Machine-learning estimates, not calculations

Compound, Functional, W_sep [J m-2]
t-ZrO2 (100)/rhombohedral InSe (0001) stack, estimated r²SCAN+rVV10, 0.5
ZrSi (111)/NiS (11-20) stack, estimated r²SCAN+rVV10, 2.1
NbPd3 (101)/TiW (100) [bcc (100)] stack, estimated r²SCAN+rVV10, 4.6
Ti2InN (10-10)/HfH2 (112) stack, estimated r²SCAN+rVV10, 1.2